Estimates, from a fitted model

Each compound, then its ML-estimated highest phonon frequency [wavenumbers]
Cu$_{2.5}$O$_{0.5}$Pd$_{0.02}$N is 738
Rb$_{3}$VSe$_{4}$ is 368
Ba2NaClO6 is 843
SbTe is 159
calcium peroxide is 897
AlNaS$_{2}$ (space group Pna2$_{1}$) is 487
Ni$_{0.13}$Mg$_{0.87}$O is 563
LiNO2 is 1378
fluorine is 1108
LaAlO is 481
TeClI (space group Pnma) is 265
KCdCClO$_{3}$ is 1421
Ce$_{3}$BC$_{2}$Br$_{2}$ is 889
Tl2ZnCl4 is 264
BrFGe is 420
Nb$_{4.77}$Te$_{3.96}$Se$_{0.04}$ is 244
AgSb is 139
AgGa$_{0.5}$Al$_{0.5}$O$_{2}$ is 720
BCF$_{7}$ is 1574
Cs2NaMn(CSb)6 is 1180
Ta$_{2}$CoS$_{2}$O$_{4}$F$_{12}$ is 1166
ZnS$_{0.8}$O$_{0.2}$ is 461
Pb0.4Sn0.4Ga0.188Ge0.012Te is 71.9
Na$_{3}$NdSb$_{2}$ is 189
VNO$_{5}$ is 1640
CeBa$_{5}$Fe$_{12}$NbO$_{27}$ is 808
V$_{1.85}$As$_{0.15}$O$_{5}$ (space group C2/c) is 1030
CaMn2OsO6 is 691
V$_{0.2}$Sn$_{0.8}$O$_{2}$ is 816
Si0.11Ge0.89 is 398
ZnSiAg$_{2}$Te$_{4}$ is 346
LaSm$_{3}$Fe$_{4}$O$_{12}$ is 656